Approximate values from a learned model for known or invented materials:

According to ML-r2SCAN, MgAg on ZnSe(110) has an interfacial energy σ of -0.16 J/m².
At the ML-r2SCAN level, a ScB<sub>2</sub> contact to AlGaN<sub>2</sub> (0001) shows an interfacial energy σ of -0.61 J/m².
At the ML-r2SCAN level, a ZrCu<sub>5</sub> contact to ZnO (10-10) shows an interfacial energy σ of -0.65 J/m².
At the ML-r2SCAN level, a TaRh<sub>3</sub> contact to In<sub>2</sub>AsP (001) shows an interfacial energy σ of 0.53 J/m².